Surrogate-model predictions

According to ML-estimated HSE06, the nearest-neighbour configuration of one C atom in place of a host O atom and a single Ba atom replacing Si in alpha-quartz SiO2 (remark: shallow levels aren't counted) has a +2/+1 level below the conduction band minimum of 5.47 eV.
According to ML-predicted HSE06, S on C's site next to Se on C's site in C (Fd-3m) (remark: shallow levels aren't counted) has a +1/0 transition level relative to the CBM (downward) of 2.47 eV.
According to ML-HSE06, the Lu_Hf-N_O complex in monoclinic HfO2 (P21/c) (remark: shallow levels aren't counted) has a transition level below conduction band (+3/+2) of 4.17 eV.
According to surrogate HSE06, the first-neighbour pair formed by a vacant Zr site and a single Ga atom replacing Zr in monoclinic ZrO2 (remark: shallow levels aren't counted) has a +1/0 transition level relative to the CBM (downward) of 4.51 eV.
According to ML-estimated HSE06, an Al atom occupying a W site paired with P replacing a W atom in 2H-WSe2 (P63/mmc) (remark: shallow levels aren't counted) has a CBM-referenced depth of ε(0/-1) of 1.27 eV.
At the estimated HSE06 level, substitutional O on the P site directly beside one Hf atom in place of a host In atom in ZB InP (remark: shallow levels aren't counted) shows a transition level below conduction band (+2/+1) of 0.58 eV.
At the surrogate HSE06 level, a bromine atom occupying an oxygen site next to magnesium replacing a titanium atom in rutile TiO2 (remark: shallow levels aren't counted) shows a transition level below conduction band (+1/-1) of 2.75 eV.